Machine-learning estimates, not calculations

{"compound": "zinc-blende GaSb", "space_group": "F-43m", "system": "W on Ga's site next to Y on Ga's site", "method": "surrogate HSE06", "remark": "shallow levels aren't counted", "(−/0) defect level above the top of the valence band [eV]": 0.71}
{"compound": "β-SiC", "system": "O-Sc pair (Oᵢ–Sc_Si)", "method": "estimated HSE06", "E_bind for EF at the VBM (positive means attraction) [eV]": 1.39}
{"compound": "corundum (Al₂O₃)", "system": "N-Lu pair (N_O–Lu_Al)", "method": "ML-predicted HSE06", "remark": "shallow levels aren't counted", "(+/3+) defect level above the top of the valence band [eV]": 1.1}
{"compound": "zinc blende AlAs", "space_group": "F4̄3m", "system": "Ta-Be pair (Ta_Al–Be_Al)", "method": "ML-HSE06", "remark": "shallow levels aren't counted", "(−/0) defect level below the bottom of the conduction band [eV]": 0.39}
{"compound": "MgO", "space_group": "Fm3̄m", "system": "Li-N pair (Liᵢ–N_O)", "method": "estimated HSE06", "E_bind for EF at midgap (positive means attraction) [eV]": 0.75}
{"compound": "quartz (SiO₂)", "space_group": "P3₂21", "system": "Na-F pair (Naᵢ–Fᵢ)", "method": "ML-HSE06", "E_bind for Fᵢ⁻ + Naᵢ⁻ ⇌ (Fᵢ-Naᵢ)²⁻ (positive means attraction) [eV]": -0.08}
{"compound": "ordered Hf₀.₅Zr₀.₅O₂", "space_group": "Pc", "system": "O-Y pair (Oᵢ–Y_Zr), an ordered alloy", "method": "ML-estimated HSE06", "remark": "shallow levels aren't counted", "(+/2+) defect level above the top of the valence band [eV]": 0.58}
{"compound": "ferroelectric orthorhombic HfO₂", "system": "Lu-B pair (Lu_Hf–B_Hf)", "method": "estimated HSE06", "E_bind for B_Hf⁺ + Lu_Hf⁻ ⇌ (B_Hf-Lu_Hf)⁰ (positive means attraction) [eV]": 1.07}
{"compound": "hexagonal GaN", "system": "Fe-Zn pair (Feᵢ–Zn_Ga)", "method": "ML-predicted HSE06", "remark": "shallow levels aren't counted", "(0/+) defect level above the top of the valence band [eV]": 1.54}
{"compound": "fcc Ir", "space_group": "Fm3̄m", "system": "migration of the F interstitial", "method": "ML-estimated r2SCAN", "migration barrier [eV]": 1.13}
{"compound": "zircon-type HfSiO₄", "space_group": "I4₁/amd", "system": "migration of the Mo interstitial, charge state 0", "method": "ML-HSE06", "migration barrier [eV]": 0.96}
{"compound": "alpha-SnO", "space_group": "P4/nmm", "system": "Ti-Al pair (Ti_Sn–Al_Sn)", "method": "ML-HSE06", "E_bind for EF at the VBM (positive means attraction) [eV]": -0.01}
{"compound": "β-Ga₂O₃", "space_group": "C2/m", "system": "diffusion of Ga-site Na via Ga vacancies, charge state -5", "method": "estimated HSE06", "migration barrier [eV]": 2.02}
{"compound": "cubic GaP", "system": "Te-Se pair (Te_P–Se_P)", "method": "ML-HSE06", "E_bind for EF at midgap (positive means attraction) [eV]": -0.37}
{"compound": "rutile GeO₂", "space_group": "P4₂/mnm", "system": "diffusion of O-site S via O vacancies, charge state 0", "method": "surrogate r2SCAN", "migration barrier [eV]": 4.24}
{"compound": "wurtzite BeO", "space_group": "P63mc", "system": "Na on Be's site next to interstitial C", "method": "estimated HSE06", "E_bind for neutral pair from neutral constituents (positive means attraction) [eV]": 4.53}